amorphous Ge36Si4Sb7Se47Te6 by an ML model of a learned potential => ρ_mass 4.65 g/cm³
Al₃₄.₁Hf₇.₅O₄₃.₃N₁₅.₂ glass by ML-r²SCAN+rVV10 (remark: a learned potential made the glass) => mass density ρm 4.68 g/cm³
B₂₄.₃Hf₁₅.₆O₄₅.₁N₁₅ glass by ML-r²SCAN+rVV10 (remark: a learned potential made the glass) => energy of formation from the elements -2.53 eV/atom
ordered La₄Sn₀.₅Si₂.₅ (I-4, no. 82) by ML-r²SCAN => plasma frequency ωp 0.51 eV
C₁₂H₁₆FNO₄(001) surface (P-1, no. 2) by ML-r²SCAN+rVV10 => γ_surf 0.12 J/m^2
Remeika phase Co₄Gd₃Sn₁₃ by ML-r²SCAN (remark: without LO-TO splitting) => ω_max(Γ) 214 1/cm
In₃La₈Ni₂Pt₃(0001) surface (R-3m, no. 166) by ML-r²SCAN => work function Φ 2.72 eV
F₅SbSr(110) surface (Pbcm, no. 57), from the bulk band edges by ML-HSE => ionization energy 7.78 eV